Rough figures, taken from calculations and perturbed at random.

The highest solute-jump saddle-point energy Esp obtained with approximate r2SCAN meta-GGA for diffusion of Ti-site Sn via Ti vacancies in anatase TiO2 (No. 141, q = -4) (remark: The r2SCAN search in 96 sites also met a path whose top is at only about 2.1 eV) is about 1.80 eV.
The approximate HSE06 hybrid DFT value of the highest solute-jump saddle-point energy Esp for diffusion of Si-site S via Si vacancies in 3C-SiC (No. 216, q = 0, unpaired electrons: 2) is about 1.50 eV.
With approximate r2SCAN meta-GGA, the highest solute-jump saddle-point energy Esp for diffusion of Cd-site Cu via Cd vacancies in zinc-blende CdTe (No. 216, q = -2, unpaired electrons: 1) is about 1.22 eV.
The approximate r2SCAN meta-GGA highest solute-jump saddle-point energy Esp for diffusion of Zn-site In via Zn vacancies in zinc-blende ZnS (No. 216, q = -1) is 1.0 eV.
Evaluating the highest solute-jump saddle-point energy Esp for diffusion of Ti-site Sc via Ti vacancies in rutile TiO2 (No. 136, q = -5) (remark: The guest and the vacancy have formal charges of one sign, so they may repel, and be kept together only by the definition) with approximate r2SCAN meta-GGA gives 2.19 eV.
Method: approximate r2SCAN meta-GGA; property: highest solute-jump saddle-point energy Esp; structure: Cu migration by the vacancy mechanism in TiC (Fm-3m, rock-salt, on Ti's site, paired with a vacancy of Ti) (remark: The search reached its limit of time before it had tried every likely hop, so a lower path is likelier than usual; The C atoms round a vacancy of Ti can bond to each other in many ways, of which a search meets only some); value: about 2.10 eV.
According to approximate HSE06 hybrid DFT, the highest solute-jump saddle-point energy Esp for diffusion of Y-site Zr via Y vacancies in bixbyite Y2O3 (No. 206, q = -2) equals about 3.39 eV.
The value we adopt for the approximate HSE06 hybrid DFT highest solute-jump saddle-point energy Esp of Cl migration by the vacancy mechanism in Sc2O3 (Ia-3, bixbyite, on O's site, paired with a vacancy of O, charge +3) is about 2.2 eV.
Modelling diffusion of Zn-site Sn via Zn vacancies in wurtzite ZnO (No. 186, q = 0) with approximate HSE06 hybrid DFT, one finds that the highest solute-jump saddle-point energy Esp is 1.5 eV.
